Estimated by a model fitted to DFT

Compound; Theory; Remark; Work of separation [J/m²]
strontium bismuth tantalate (100) with a chromium tetraboride (100) overlayer; estimated r²SCAN+rVV10; this method failed a lab check: work of separation; 3.03
P63/mmc Ti2GaC(0001) on Pm-3m LaMg(110); estimated r²SCAN+rVV10; -; 2.66
iridium oxide (110) with a SrTl(100) overlayer; estimated r²SCAN+rVV10; -; 3.41
I4/mmm KrF2(101) on Fd-3m La2Zr2O7(110); estimated r²SCAN+rVV10; -; 0.73
Pm-3m HoTl(110) on Pn-3m SiC2N4(110); estimated r²SCAN+rVV10; this method failed a lab check: work of separation; 1.2
silver aluminum sulfide (101) with a Pt2Ge(10-11) overlayer; estimated r²SCAN+rVV10; this method failed a lab check: work of separation; 1.35
zinc indium telluride (001) with a BaNb7O9(001) overlayer; estimated r²SCAN+rVV10; this method failed a lab check: work of separation; 1.07
SrZnF4(101) with a Sr2Sn(101) overlayer; estimated r²SCAN+rVV10; -; 2.11
copper(001)/rhodium silicide (001); estimated r²SCAN+rVV10; this method has passed no lab check, and failed one on pairs that react; 2.86
Y2BiO2(001) with a ThIr5(0001) overlayer; estimated r²SCAN+rVV10; -; 3.63
potassium hexachlorostannate (111) with a titanium disilicide (010) [Cmcm] overlayer; estimated r²SCAN+rVV10; this method failed a lab check: work of separation; 1.52
lead zirconate (001) with a V3B4(001) overlayer; estimated r²SCAN+rVV10; this method failed a lab check: work of separation; 3.68
BiTi8O7(010) with a TaMoN(001) overlayer; estimated r²SCAN+rVV10; -; 1.93
TmIn3(100) with a Ru5Si3(010) overlayer; estimated r²SCAN+rVV10; -; 3.07
GST(0001) with a silica(100) [P4_32_12] overlayer; estimated r²SCAN+rVV10; -; 0.71
TbZn(100) with a divanadium carbide (110) overlayer; estimated r²SCAN+rVV10; -; 3.69
PrPt2(110) with a niobium-tin(110) overlayer; estimated r²SCAN+rVV10; -; 4.67
germanium selenide (001) with a zirconium monosilicide (010) overlayer; estimated r²SCAN+rVV10; this method failed a lab check: work of separation; 0.81
CuAu(101)/scandium oxide (110); estimated r²SCAN+rVV10; this method failed a lab check: a work of adhesion's change between two substrates; 0.97
CsHgF3(110) with a cubic cesium lead bromide (110) overlayer; estimated r²SCAN+rVV10; -; 0.67
tungsten diselenide (0001) with a monoclinic bismuth vanadate (010) overlayer; estimated r²SCAN+rVV10; -; 0.32
boron arsenate (100) with a ScPt(110) overlayer; estimated r²SCAN+rVV10; this method failed a lab check: work of separation; 2.8
Hf5Al3N(10-10) with a Sc5Ge3(10-10) overlayer; estimated r²SCAN+rVV10; -; 3.7
RbHoO2(10-11) with a Pd3Sn(110) overlayer; estimated r²SCAN+rVV10; this method failed a lab check: work of separation; 1.12